| formula | space group | system | functional | remark | result |
|---|---|---|---|---|---|
| ClOSc | Pmmn, #59 | manganese on the scandium site (MnSc) | ML-DFT-HSE06 | further charges may be stable | transition level above valence band (0/-1) 2.50 eV |
| HgCd4Se5 | R3m | (11-20) surface, from the bulk band edges | ML-r2SCAN+rVV10 | - | ionization potential 5.77 eV |
| Au17Hf2RhSr2 | Fd-3m, #227 | - | ML-DFT-r2SCAN | - | shear modulus 27.8 GPa |
| HgGeSe | Pmmn | (021) surface | ML-r2SCAN+rVV10 | - | work function 4.35 eV |
| La3ThN4 | Cmmm | - | ML-DFT-r2SCAN | - | energy of formation -1.62 eV per atom |
| C2CuO6Rb2 | Fdd2, #43 | - | ML-r2SCAN and HSE06 | - | static permittivity 5.36 |
| amorphous Si93Zr7 oxynitride with 6% N | - | - | ML-r2SCAN with HSE06's shift | a learned potential made the glass; this method failed a lab check | predicted Tauc gap 5.64 eV |
| interface between a-Sc0.9Ta0.1O1.37N0.15 and GaAs | - | - | ML-r2SCAN with hybrid band edges | a learned potential made the glass; this method failed a lab check | electron barrier 1.76 eV |